Surrogate-model predictions

formula	symmetry	system	theory	remark	result
alpha-Al2O3	R-3c	Ge–N defect pair (Ge_Al–N_i)	ML-HSE06	-	binding energy of the complex (neutral defects, positive means attraction) 3.11 eV
3C-SiC	-	diffusion of the Re_Si-v_Si complex, q=+1	estimated HSE06	-	migration barrier 5.95 eV
monoclinic ZrO2	-	Cu–Ti defect pair (CuZr–TiZr)	ML-HSE06	shallow levels aren't counted	charge-state transition level (2-/3-) referenced to the VBM 2.99 eV
zincblende SiGe	-	Ag–Ga defect pair (AgGe–GaSi), ordered alloy	ML-predicted HSE06	-	binding energy of the complex (Ag_Ge (q = +1) + Ga_Si (q = -1) ⇌ (Ag_Ge–Ga_Si) (q = 0), positive means attraction) 0.69 eV
bixbyite In2O3	Ia-3	Si–H defect pair (Si_O–H_i)	ML-HSE06	shallow levels aren't counted	charge-state transition level (5+/3+) referenced to the VBM 1.35 eV
Ge	-	In–O defect pair (InGe–OGe)	ML-estimated HSE06	-	binding energy of the complex (p-type limit, EF = Ev, positive means attraction) 1.64 eV
monoclinic HfO2	P21/c	Si on Hf's site next to interstitial Hf	estimated HSE06	-	binding energy of the complex (n-type limit, EF = Ec, positive means attraction) 1.91 eV
wurtzite GaN	P63mc	interstitial F next to interstitial vanadium (V, which isn't a vacancy)	surrogate HSE06	-	binding energy of the complex (F_i (q = -1) + vanadium_i (q = +1) ⇌ (F_i–vanadium_i) (q = 0), positive means attraction) 1.07 eV
alpha-quartz SiO2	P3221	Be on Si's site next to Hf on Si's site	ML-HSE06	shallow levels aren't counted	charge-state transition level (1-/2-) referenced to the VBM 3.35 eV
HfZrO4	Pc	Al–Br defect pair (AlZr–BrO), ordered alloy	ML-HSE06	shallow levels aren't counted	charge-state transition level (0/2-) referenced to the VBM 5.27 eV
2H-WS2	P63/mmc	Fe on W's site next to Zn on W's site	ML-predicted HSE06	shallow levels aren't counted	acceptor ionization energy (0/1-) 0.37 eV
BN	F-43m	Al–La defect pair (AlB–LaB)	ML-predicted HSE06	-	binding energy of the complex (Al_B (q = 0) + La_B (q = 0) ⇌ (Al_B–La_B) (q = 0), positive means attraction) -0.12 eV
rutile SnO2	-	As–Li defect pair (AsO–LiSn)	surrogate HSE06	-	binding energy of the complex (As_O (q = +1) + Li_Sn (q = -3) ⇌ (As_O–Li_Sn) (q = -2), positive means attraction) 2.67 eV
zinc-blende InP	F-43m	As on P's site next to Li on In's site	ML-estimated HSE06	-	binding energy of the complex (p-type limit, EF = Ev, positive means attraction) 0.59 eV
β-Ga2O3	-	Sn–C defect pair (Sn_Ga–C_i)	ML-HSE06	-	binding energy of the complex (n-type limit, EF = Ec, positive means attraction) 0.07 eV
alpha-quartz GeO2	P3121	Zn on Ge's site next to interstitial H	ML-HSE06	-	binding energy of the complex (n-type limit, EF = Ec, positive means attraction) 1.14 eV